Rough figures, taken from calculations and perturbed at random

According to approximate HSE06, the Zr-Cu pair (Zr_Hf–Cu_i) in monoclinic hafnium(IV) oxide in P21/c has a binding energy (positive if they attract) (Zr_Hf(0) + Cu_i(-1) → Zr_Hf–Cu_i(-1)) of -0.09 eV.